Rough figures, taken from calculations and perturbed at random.

As for the zirconium–aluminum arsenide (001) interface (remark: this method failed a lab check: a barrier's change between two contacts on one III–V crystal; this method failed a lab check: a barrier's change between two nitrides or other such compounds on Si or Ge), the hole barrier with approximate r2SCAN with HSE06 band edges comes out at about 1.46 eV.
The entry for Sn in place of Ge or Si at the interface of Si0.75Ge0.25 on Si(110) (1.19×10¹⁴ per cm²) (remark: the alloy is an ordered stand-in) records the approximate r²SCAN segregation energy (from the interior of Si0.75Ge0.25) as -0.02 eV.
Using approximate r2SCAN+rVV10 with HSE06 band edges, we find that the electron barrier from the lower sheet into the upper for the bismuth telluroiodide/indium monoselenide vdW heterojunction is -0.82 eV.
System: diffusion of Au-site Sn via Au vacancies in fcc Au; functional: approximate r²SCAN; activation energy of diffusion: 0.61 eV.
Note on a lithium nitride (10-10)/BaMg2P2(0001) stack: conduction offset (film less substrate) with approximate r2SCAN+rVV10 with HSE06 band edges is -0.14 eV.
